However they are worded, all statements below give machine-learned estimates of the named method's results, not calculations or measurements. Some random noise has been added.

The predicted relaxed adhesion energy (work per area to split the interface, minimized over which surface keeps the impurity) for a film of TiN(001) on CrB-type VB(101) with 0.19 ML of N at the interface (remark: not checked against measurements), using surrogate r2SCAN, is 1.91 J/m2.
Entry for a single Ru interstitial at the Si(001) face beneath a layer of La5Si3 (relaxed from COD 1531377) (remark: an idealized interface): surrogate r2SCAN solute segregation energy (energy with the dopant at its preferred interface site less that with it in the semiconductor) = -1.6 eV.
The predicted interstitial-to-cluster binding energy for an interstitial Pt atom attached to a complex of one vacancy and one B on adjoining lattice sites in germanium (remark: all defects neutral), using surrogate HSE06, is 4.6 eV.
The short answer is that the surrogate r2SCAN bulk-to-interface transfer energy (dopant energy at the best interface site minus that in the semiconductor) for an extra Fe atom between lattice sites in the interfacial region of Nb3Ge (A15)/SiGe(110) (remark: an idealized interface) is about -2.71 eV.
